Estimated by a model fitted to DFT

{"formula": "o-HfO2", "sg": "Pca21", "case": "B on Hf's site next to Mn on Hf's site", "xc": "ML-HSE06", "binding energy (positive if they attract) (B_Hf(+1) + Mn_Hf(+3) → B_Hf–Mn_Hf(+4)) [eV]": 0.58}